Surrogate-model predictions

- HfO2 [Pca21], Al on Hf's site next to interstitial Ni: ML-estimated DFT-HSE06 binding energy of the complex for (Al$_\text{Hf}$-Ni$_\text{i}$)$^{3-}$ from Al$_\text{Hf}^{-}$ + Ni$_\text{i}^{2-}$ (energy released on pairing) 0.26 eV
- HZO [No. 7], titanium-for-hafnium substitution paired with a carbon-for-zirconium substitution (Ti$_\text{Hf}$–C$_\text{Zr}$), an ordered alloy: estimated DFT-HSE06 binding energy of the complex for (C$_\text{Zr}$-Ti$_\text{Hf}$)$^{0}$ from C$_\text{Zr}^{0}$ + Ti$_\text{Hf}^{0}$ (energy released on pairing) 0.57 eV
- A-type lanthana, tellurium-for-oxygen substitution paired with an arsenic-for-oxygen substitution (Te$_\text{O}$–As$_\text{O}$): ML-DFT-HSE06 (remark: shallow levels aren't counted) ε(-/3-) − E$_v$ 5.2 eV
- zincblende zinc sulphide [No. 216], aluminum hopping between interstitial positions, +3 charge state: ML-estimated DFT-HSE06 migration barrier 1.64 eV